Estimates for ideal, clean interfaces

P63/mmc Er(10-10) on Fm-3m LuS(100) by ML-predicted r2SCAN+rVV10 => work of separation 1.7 J/m²
cubic LaRu$_2$(100)/tetragonal Cu$_2$ZnSnSe$_4$(100) interface by ML-predicted r2SCAN+rVV10 (remark: this method failed a lab check: work of separation) => work of separation 2.6 J/m²
PbFCl-type BaHBr(001)/tetragonal HfO$_2$(001) interface by ML-predicted r2SCAN+rVV10 => work of separation 0.35 J/m²
I4/mcm Zr2Ni(211) on Pm-3m CoGa(111) by ML-predicted r2SCAN+rVV10 => work of separation 4.89 J/m²